A fitted model's guesses for known or invented materials (not first-principles results):

Compound & Space group & Method & Total (electronic + ionic) dielectric constant \\
\hline
Y$_5$InN$_6$ & No. 12 & ML-r2SCAN meta-GGA & 79 \\
Zn$_4$BeTe$_4$S & No. 44 & ML-r²SCAN and r²SCAN+rVV10 & 10 \\
ScBi$_3$O$_6$ & No. 36 & ML-r²SCAN and HSE06 & 38 \\
As$_2$TeS$_6$ & No. 146 & ML-r²SCAN and r²SCAN+rVV10 & 26 \\
cesium magnesium tribromide & R-3m, rhombohedral & ML-r²SCAN+U+rVV10 and HSE06 & 7 \\
ordered CuAlTe$_{1.5}$Se$_{0.5}$ & No. 5 & ML-r²SCAN and r²SCAN+rVV10 & 10 \\
FeAlB$_2$O$_6$ & No. 155 & ML-r²SCAN+U and HSE06 & 11 \\
MnNiSO$_6$ & No. 102 & ML-r²SCAN+U and HSE06 & 14 \\